- scandium silver gold antimonide (Sc4AgAuSb2) (space group R-3m, rhombohedral): ML-r2SCAN shear modulus 30.6 GPa
- MgIn2Te4 (space group Fd-3m), (100) surface: an ML model of the study of adsorption in HSE06+D4 (starting from r2SCAN's structures) adsorption energy of F by HSE06+D4 0.06 eV
- GdSi4P4IrO5 (space group Cmc21), interstitial O, in the growth that favours it most: ML-r2SCAN with HSE06 band edges (remark: further charges may be stable) formation energy with Fermi level in mid gap 2.05 eV
- SeS2 (space group Immm, orthorhombic): ML-HSE06, on the structure from r2SCAN+D4 electronic permittivity in HSE06 5.16
- silver gallium antimonide (Ag4GaSb) (space group Pm-3m, cubic): ML-r2SCAN estimated band gap 0.00 eV
- glassy Al0.62B0.21Si0.13Bi0.04O1.1N0.31: ML-r2SCAN+rVV10 (remark: a learned potential made the glass) formation energy -2.54 eV/atom
- Cmcm LaRh(001)/R-3m LaCuO2(01-12): ML-r2SCAN+rVV10 with HSE06 band edges (remark: this method failed a lab check) electron barrier 1.05 eV
- Hf5Si3 on top of β-Ga2O3(100): ML-r2SCAN with HSE06 band edges (remark: this method failed a lab check) electron barrier 0.12 eV
- barium bismuth sulfide (BaBi2S4) (space group R-3m, rhombohedral): ML-r2SCAN+rVV10 formation energy -1.00 eV/atom
- Ru(0001)/YAlO3(001) interface: ML-r2SCAN+rVV10 with HSE06 band edges electron barrier 3.54 eV
- scandium tantalum oxide (ScTaO4) (space group P2/c, monoclinic), Ta self-interstitial: ML-DD-RSH-CAM (remark: further charges may be stable) transition level above valence band (+1/0) 5.36 eV
- Zr2Ni on CdS(10-10): ML-r2SCAN interface energy -1.06 J/m²
- Bi3Cd/a-HfSiO4 stack: ML-r2SCAN (remark: a learned potential made the glass) unrelaxed work of separation 0.23 J/m²
- Eu2Y2Zn (space group C2/m): ML-r2SCAN plasma frequency 1.50 eV
- ML SnS2 on a PdTe2 electrode: ML-r2SCAN+rVV10 unrelaxed work of separation 0.24 J/m²
- intermetallic YAgSn(10-10) (space group P-62m, hexagonal): ML-r2SCAN adsorption energy of H by r2SCAN -0.82 eV
- glassy B32N26In42 (mass density 2.115 g cm⁻³): ML-r2SCAN+rVV10 (remark: a learned potential made the glass) formation energy -0.29 eV/atom
- Cmcm InPO4(010)/P4/nmm PbClF(001) junction: ML-r2SCAN+rVV10 with HSE06 band edges valence offset (film less substrate) -1.19 eV
- amorphous Ge30Se58Te12: ML-r2SCAN+rVV10 (remark: a learned potential made the glass) density 4.35 g/cm³
- strontium hafnium oxide (Sr2HfO4) (space group P213, cubic): ML-r2SCANh static dielectric constant 18.9
- InAs/InAlAs (In fraction 0.8125) heterojunction, pseudomorphic on In0.25Ga0.75As(001): ML-HSE06 + spin-orbit coupling (remark: this method failed a lab check) electron barrier from the first layer into the second 0.29 eV
- intermetallic Ba2Sr6Fe (space group Pm, monoclinic): ML-r2SCAN formation energy 0.12 eV/atom
- lithium osmium oxide (Li4OsO5) (space group I4/m, tetragonal): ML-r2SCAN+U, with HSE06's ε∞ static dielectric constant 20.2
- yttrium tantalum oxide (YTaO4) (space group P2/c, monoclinic), N substitutional on O: an ML model of the study of a defect (r2SCAN, against HSE06's band edges) (remark: further charges may be stable) defect's formation energy in mid-gap, under the growth that favours it 1.39 eV
- a-Mg60Ag40: ML-r2SCAN+rVV10 (remark: a learned potential made the glass) Young's modulus 52.2 GPa
- nickel magnesium tin carbide (Ni4MgSnC2) (space group P-6, hexagonal): ML-r2SCAN plasma frequency 3.67 eV
- ordered Hf20Si9As1.5P1.5 (space group I-4, tetragonal): ML-r2SCAN estimated band gap 0.00 eV
- crystalline SiW/a-Al2O3 stack, interfacial oxygen 2 nm⁻²: ML-r2SCAN (remark: a learned potential made the glass; this method failed a lab check) effective work function 4.55 eV
- Fm-3m BaS(100) on Pnnm FeAs2(101): ML-r2SCAN+rVV10 with HSE06 band edges valence offset (film less substrate) -1.32 eV
- Y2SiSe (space group R-3m, rhombohedral), neutral Se vacancy defect, Se-rich conditions: ML-r2SCAN+rVV10 formation energy 4.93 eV
- Pd8Mg2Se (space group P4/mmm): ML-r2SCAN bulk modulus 142 GPa
- AlInAuAgTe4(110) (space group I-4, tetragonal): ML-r2SCAN+rVV10 surface energy 0.40 J/m2